Machine-learning estimates for materials that may not exist (not first-principles results):

With ML-r2SCAN+rVV10 with HSE06 band edges, we obtain for the aluminum (110) [Fm-3m]/lanthanum disilicate (001) [P2_1/c] interface, coincidence cell 2 (remark: this method failed a lab check) a hole barrier height of 4.61 eV.

With ML-r2SCAN+rVV10 with HSE06 band edges, we obtain for the Pt3Ge (101) [I4/mcm]/magnesium germanium arsenide (001) [I-42d] interface (remark: this method failed a lab check) a hole barrier height of 0.50 eV.

With ML-r2SCAN+rVV10 with HSE06 band edges, we obtain for the niobium ditelluride (20-1) [C2/m]/palladium(II) selenide (001) [P4_2/mbc] interface (remark: this method failed a lab check) a hole barrier height of 0.59 eV.

With ML-r2SCAN+rVV10 with HSE06 band edges, we obtain for Pm-3m ErMg(110) on Pnma Ca2Ge(100) (remark: this method failed a lab check; 4f levels left out) a hole barrier height of 0.46 eV.

Calculations on Fm-3m Rh2P(111) on R-3c InF3(01-12) with ML-r2SCAN+rVV10 with HSE06 band edges (remark: this method failed a lab check) yield a hole barrier height of 5.31 eV.

With ML-r2SCAN+rVV10 with HSE06 band edges, we obtain for the yttrium monosilicide (001) [Cmcm]/GeAsSe (001) [Pnna] interface (remark: this method failed a lab check) a hole barrier height of 1.30 eV.

With ML-r2SCAN+rVV10 with HSE06 band edges, we obtain for the Ag3Sn (100) [Pmmn]/indium monoselenide (0001) [P-6m2] interface (remark: this method failed a lab check) a hole barrier height of 1.27 eV.

With ML-r2SCAN+rVV10 with HSE06 band edges, we obtain for the niobium tetratelluride (100) [P4/mcc]/indium niobate (010) [P2/c] interface (remark: this method failed a lab check) a hole barrier height of 2.54 eV.

With ML-r2SCAN+rVV10 with HSE06 band edges, we obtain for the titanium silicon carbide (0001) [P6_3/mmc]/lithium antimonide (111) [Fm-3m] interface, coincidence cell 2 (remark: this method failed a lab check) a hole barrier height of 0.99 eV.

Calculations on the chrome carbide (001) [Pnma]/copper indium sulfide (101) [I-42d] interface with ML-r2SCAN+rVV10 with HSE06 band edges (remark: this method failed a lab check) yield a hole barrier height of 0.95 eV.

With ML-r2SCAN+rVV10 with HSE06 band edges, we obtain for the zirconium trialuminide (101) [I4/mmm]/potassium selenide (111) [Fm-3m] interface (remark: this method failed a lab check) a hole barrier height of 2.52 eV.

With ML-r2SCAN+rVV10 with HSE06 band edges, we obtain for the sodium (110) [Im-3m]/magnesium hydride (110) [P4_2/mnm] interface (remark: this method failed a lab check) a hole barrier height of 3.80 eV.

With ML-r2SCAN+rVV10 with HSE06 band edges, we obtain for the copper (100) [Fm-3m]/distrontium silicide (001) [Pnma] interface (remark: this method failed a lab check) a hole barrier height of 0.44 eV.

Calculations on the NbRh3 (100) [Pm-3m]/barium hexafluorostannate (11-20) [R-3] interface with ML-r2SCAN+rVV10 with HSE06 band edges (remark: this method failed a lab check) yield a hole barrier height of 6.79 eV.

With ML-r2SCAN+rVV10 with HSE06 band edges, we obtain for the Ti3AlN (100) [Pm-3m]/BaAgSb (10-10) [P6_3/mmc] interface, coincidence cell 2 (remark: this method failed a lab check) a hole barrier height of -0.09 eV.

With ML-r2SCAN+rVV10 with HSE06 band edges, we obtain for the NbIr (110) [P4/mmm]/ScPdSb (110) [F-43m] interface (remark: this method failed a lab check) a hole barrier height of -0.08 eV.

Calculations on Pm-3m FeCo(110) on P-4m2 InGaAs2(100) [zincblende (110)] with ML-r2SCAN+rVV10 with HSE06 band edges (remark: this method failed a lab check) yield a hole barrier height of 0.77 eV.

With ML-r2SCAN+rVV10 with HSE06 band edges, we obtain for the NbRu (101) [P4/mmm]/SrZn2As2 (10-11) [P-3m1] interface (remark: this method failed a lab check) a hole barrier height of 0.62 eV.

With ML-r2SCAN+rVV10 with HSE06 band edges, we obtain for Fm-3m Ca(100) on Fd-3m CoAl2O4(100), fit 2 (remark: this method failed a lab check) a hole barrier height of 2.79 eV.

With ML-r2SCAN+rVV10 with HSE06 band edges, we obtain for I4/mmm La2BiO2(101) on P42/mnm TiO2(110) (remark: this method failed a lab check) a hole barrier height of 3.01 eV.

Calculations on the Nb4O5 (100) [P4_2/nmc]/tin tungstate (010) [Pnna] interface with ML-r2SCAN+rVV10 with HSE06 band edges (remark: this method failed a lab check) yield a hole barrier height of 1.63 eV.

With ML-r2SCAN+rVV10 with HSE06 band edges, we obtain for the Mo2GaC (0001) [P6_3/mmc]/gadolinium scandate (100) [Pnma] interface (remark: this method failed a lab check; 4f levels left out) a hole barrier height of 4.05 eV.

Calculations on the LaPt2 (100) [Fd-3m]/BaAgSb (10-12) [P6_3/mmc] interface with ML-r2SCAN+rVV10 with HSE06 band edges (remark: this method failed a lab check) yield a hole barrier height of -0.08 eV.

Calculations on the silver (110) [Fm-3m]/zinc metasilicate (100) [C2/c] interface with ML-r2SCAN+rVV10 with HSE06 band edges (remark: this method failed a lab check) yield a hole barrier height of 3.33 eV.

Calculations on the Ag3Sn (100) [Pmmn]/cadmium fluoride (110) [Fm-3m] interface, coincidence cell 2 with ML-r2SCAN+rVV10 with HSE06 band edges (remark: this method failed a lab check) yield a hole barrier height of 4.56 eV.

With ML-r2SCAN+rVV10 with HSE06 band edges, we obtain for P63/mmc Hf(0001) on Cmcm InVO4(011) (remark: this method failed a lab check) a hole barrier height of 3.92 eV.

With ML-r2SCAN+rVV10 with HSE06 band edges, we obtain for P6222 NbSi2(10-10) on I41/a CaMoO4(001) (remark: this method failed a lab check) a hole barrier height of 4.36 eV.

With ML-r2SCAN+rVV10 with HSE06 band edges, we obtain for the ruthenium dioxide (100) [P4_2/mnm]/barium zirconate (100) [Pm-3m] interface, coincidence cell 2 (remark: this method failed a lab check) a hole barrier height of 1.75 eV.

Calculations on Pm-3m NiAl(110) on Imma Ca3GeO(121) with ML-r2SCAN+rVV10 with HSE06 band edges (remark: this method failed a lab check) yield a hole barrier height of -0.30 eV.

Calculations on the niobium monoboride (010) [Cmcm]/bismuth vanadate (010) [Pbcn] interface with ML-r2SCAN+rVV10 with HSE06 band edges (remark: this method failed a lab check) yield a hole barrier height of 3.04 eV.

With ML-r2SCAN+rVV10 with HSE06 band edges, we obtain for the Hf3AlN (021) [Cmcm]/InGaO3 (10-10) [P6_3/mmc] interface (remark: this method failed a lab check) a hole barrier height of 3.43 eV.

With ML-r2SCAN+rVV10 with HSE06 band edges, we obtain for the iron (100) [Im-3m]/lutetium niobate (010) [C2/c] interface (remark: this method failed a lab check) a hole barrier height of 4.37 eV.